Within ML-r2SCAN+rVV10, SiBrCl2 (Fmmm) is found to have a static dielectric constant of 3.88.
CdSc3InGa4TiO15 (C2) was studied in ML-DFT (r2SCAN), where its static dielectric constant equals 17.0.
Li4Cu3FeO8 (R-3m) was studied in ML-r2SCAN+U, with HSE06's ε∞, where its static dielectric constant equals 19.1.
Sr6Li6Nb4O19 (P1, no. 1) was studied in ML-DFT (r2SCAN), where its static dielectric constant equals 28.8.
Within ML-r2SCAN and r2SCAN+rVV10, BaSe2F10 (C2/c) is found to have a static dielectric constant of 7.7.
Cd2SnO4 (P4_2/ncm, no. 138) was studied in ML-DFT (r2SCAN), where its static dielectric constant equals 11.4.
Within ML-r2SCAN and r2SCAN+rVV10, Cs2BaZrSe2S2 (P1, no. 1) is found to have a static dielectric constant of 8.4.
Within ML-r2SCAN+U, with HSE06's ε∞, Ca2Hf2NiGe2O11 (R3, no. 146) is found to have a static dielectric constant of 16.2.
Within ML-r2SCAN and r2SCAN+rVV10, KLaSiS4 (P21) is found to have a static dielectric constant of 9.9.
Within ML-DFT (r2SCAN), YTaO4 (P2/c) is found to have a static dielectric constant of 16.1.
AuVO4 (I4/mmm, no. 139) was studied in ML-DFT (r2SCAN), where its static dielectric constant equals 8.0.
Y2Hf2O5S2 (I4/mmm, no. 139) was studied in ML-DFT (r2SCAN), where its static dielectric constant equals 14.3.
monazite-type PrPO4 was studied in ML-r2SCAN+U, with HSE06's ε∞, where its static dielectric constant equals 10.9.
K3WO3F3 (R3) was studied in ML-DFT (r2SCAN), where its static dielectric constant equals 6.6.
MgCu2P4 (Fddd, no. 70) was studied in ML-DFT (r2SCAN), where its static dielectric constant equals 17.6.
Within ML-r2SCAN+rVV10, SnSi3 (C2, no. 5) is found to have a static dielectric constant of 14.1.
Na7Hf2VO10 (R-3, no. 148) was studied in ML-r2SCAN+rVV10, where its static dielectric constant equals 17.4.
MgZn3Cd4Te8 (Pbcn, no. 60) was studied in ML-r2SCAN and r2SCAN+rVV10, where its static dielectric constant equals 10.2.
MgBeZn2S4 (Pca21) was studied in ML-r2SCANh, where its static dielectric constant equals 7.6.
Cr2XeF10 (P1) was studied in ML-r2SCAN+U and HSE06, where its static dielectric constant equals 5.00.
Within ML-hybrid DFT (HSE06), Zn3MoO6 (R3) is found to have a static dielectric constant of 29.8.
Within ML-DFT (r2SCAN), Na2SO4 (P2_1/c, no. 14) is found to have a static dielectric constant of 5.92.
Within ML-r2SCANh, Ge(C3)3 (P-1) is found to have a static dielectric constant of 9.3.
Sn2Na6N4O4PK (Pc, no. 7) was studied in ML-r2SCAN and r2SCAN+rVV10, where its static dielectric constant equals 8.6.
Within ML-HSEsol, Ba2AlBS4 (I-4, no. 82) is found to have a static dielectric constant of 12.0.
Al3SnP3O14 (P1, no. 1) was studied in ML-r2SCANh, where its static dielectric constant equals 5.40.
Na6Zn14Ge6Se6O23 (Ama2, no. 40) was studied in ML-DFT (r2SCAN), where its static dielectric constant equals 8.9.
Ge4TeS3 (Pm, no. 6) was studied in ML-r2SCAN and r2SCAN+rVV10, where its static dielectric constant equals 31.4.
Within ML-DFT (r2SCAN), La9Gd3In4O24 (P-1, no. 2) is found to have a static dielectric constant of 22.4.
Na3Ni2SbO6 (C2/m) was studied in ML-DFT (r2SCAN), where its static dielectric constant equals 8.6.
Ti2SnSe2S3 (P2_1, no. 4) was studied in ML-r2SCAN and r2SCAN+rVV10, where its static dielectric constant equals 47.3.
Within ML-DFT (r2SCAN), MgBa3(CO3)4 (R-3, no. 148) is found to have a static dielectric constant of 9.2.